Machine-learning estimates, not calculations

Task: estimate the ML-r²SCAN+rVV10 result for Fm-3m tin telluride (110)/Fd-3m silicon(110).
Answer: W_sep 1.11 J/m2

Task: estimate the ML-r²SCAN+rVV10 result for Fm-3m terbium monotelluride (100)/P6₃/mmc manganese bismuth (10-10).
Answer: W_sep 0.85 J/m2